Estimates, from a fitted model

For each compound: ML-estimated melting point [kelvin]; ML-estimated thermal conductivity λ [W/(cm K)]; ML-estimated θ_D [K]; ML-estimated bulk modulus [GPa]
Fe2GeO5: 1591 0.069 540 160
NF3 (trifluoramine): 76.7 0.0202 140 3.8
Hg3Sb2: 503 0.051 110 38
RuHoTb4: 1297 0.0089 180 56
Zn3Rb: 683 0.163 200 27
tetragonal Ru8Nd26Al9 [P4/mbm, #127]: 1056 0.0091 190 58
ZnNa2I4: 629 0.0063 110 12
La31Sb20 [I4/mcm]: 2067 0.0305 200 59
Mn2Lu: 1585 0.056 290 90
GdRh3: 1838 0.215 260 150
RbSe: 883 0.0084 150 16
La12SiO20: 2296 0.0211 370 120
Ba5Sb3: 1598 0.0085 160 29